tetragonal Ag2CdGeTe4 (I-42m, tetragonal) by ML-r²SCAN+rVV10 => predicted rate of change of the minimum vertical gap with the natural logarithm of volume -2.1 eV
hexagonal NbGe2(0001)/cubic C(111) by ML-r²SCAN+rVV10 => shortest interatomic distance across the interface 2.1 Å
hexagonal Cu3LaNi2 (P6/mmm, hexagonal) by ML-r2SCAN => largest local spin moment inside an integration sphere 0.3 μ_B
tetragonal NbP(001)/cubic Cu(111) by ML-r²SCAN+rVV10 => shortest interatomic distance across the interface 2.5 Å
orthorhombic CuO5Sc2SrW (Cmmm, orthorhombic) by ML-r2SCAN => Poisson's ratio 0.30
monoclinic Au4Ti (P2_1/m, monoclinic) by ML-r2SCAN => elastic tensor component C11 225 GPa
orthorhombic V3B4(001)/tetragonal SrGa4(101) by ML-r²SCAN+rVV10 => Φ(film) − Φ(substrate) 0.1 eV
tetragonal AgGaTe2 (I-42d, tetragonal), antisite Ga on the Te sublattice, growth conditions most conducive to defect formation by ML-r²SCAN+rVV10 with HSE06 band edges (remark: further charges may be stable) => formation energy in the +1 charge state with the Fermi level at the valence band maximum 1.9 eV